# Approximate values from a learned model

At the ML-DFT-r2SCAN level, TiSi (space group Cmcm) shows a mean linear thermal expansion at 300 K of 8.2 ppm/K.

At the ML-DFT-r2SCAN level, intermetallic Ca2Cu7Al3 (space group P2/m) shows a bulk modulus of 95 GPa.

According to ML-DFT-r2SCAN, the (100) facet of NaBH4 (sodium tetrahydridoborate) (space group P42/m) has an ionization energy of 7.45 eV.

At the ML-r2SCAN+rVV10 level, the (0001) surface of Ni2ThCl6 (space group P-3) shows an ionization energy of 5.78 eV.

At the ML-r2SCAN with HSE06 band edges level, c-BN(110) with a Nb3Te4 overlayer (remark: this method failed a lab check) shows an electron barrier of 2.80 eV.

At the ML-r2SCAN+rVV10 with HSE06 band edges level, Pt(111) in contact with anatase-structured TiO2(001) shows an electron barrier of 0.76 eV.

At the ML-DFT-r2SCAN level, intermetallic YScNi (space group C2/m) shows a formation energy of -0.26 eV/atom.

At the ML-DFT-r2SCAN level, magnesium zinc beryllium oxide (MgZnBeO3) (space group Pmn21) shows a predicted band gap of 3.48 eV.

At the ML-r2SCAN+rVV10 level, ScAsB5(100) surface (space group C2) shows an ionization energy of 4.71 eV.

At the ML-r2SCAN+rVV10 level, monolayer HfSe2 on ZrSiS shows a unrelaxed work of separation of 0.27 J/m².

At the ML-r2SCAN+rVV10 level, rubidium barium protactinium sulfide (Rb2BaPa2S7) (space group I4/mmm) shows a predicted band gap of 1.58 eV.

At the ML-DFT-r2SCAN level, cesium neptunium oxide (Cs3NpO4) (space group P2/c) shows a hole mass of 17.8 m_e.

According to ML-DFT-r2SCAN, intermetallic Ca4Nb7Zn7Cu2 (space group P63/mmc) has a plasma frequency of 2.24 eV.

At the ML-r2SCAN with HSE06 band edges level, O incorporated on the N sublattice (O(N)) in strontium chromium nitride (Sr2CrN3) (space group P-1) (remark: further charges may be stable) shows a transition level above valence band (+1/0) of 1.17 eV.

According to ML-r2SCAN+rVV10, amorphous Co67Hf20Sb13 oxide (remark: a learned potential made the glass) has a density of 6.74 g/cm³.

According to ML-DFT-r2SCAN, amorphous As39Al32Y29 oxide (remark: a learned potential made the glass) has a formation energy of -2.86 eV/atom.

At the ML-DFT-r2SCAN level, intermetallic TaMo2Fe9 (space group R-3m) shows a plasma frequency of 2.71 eV.

According to ML-DFT-HSE06, ZnAg2SiSe2Te2 (space group C2/c) has an electronic permittivity of 7.40.

At the ML-DFT-HSE06 level, AuBa2N2F (space group Pnma) shows an electronic permittivity of 5.15.

According to ML-r2SCAN+rVV10, Te0.68Zr0.32O1.02N0.65 glass (remark: a learned potential made the glass) has a formation energy of -1.39 eV/atom.

According to ML-RPBE, the (001) surface of CrSi2Te4 (space group C2/m) has an adsorption energy of H by RPBE of 0.51 eV.

According to ML-r2SCAN0, Ba2TeF6 (space group P42/mnm) has an electronic permittivity of 2.37.

At the ML-r2SCAN+U level, RhCo3O4F4(100) surface (space group P42/m) shows an ionization energy of 6.95 eV.

At the ML-HSE06 with spin–orbit coupling level, the InAlSb (In fraction 0.875)/InSb heterojunction on a (001) Hg0.3125Mg0.6875Te substrate (remark: this method failed a lab check) shows an electron barrier from the first layer into the second of -0.14 eV.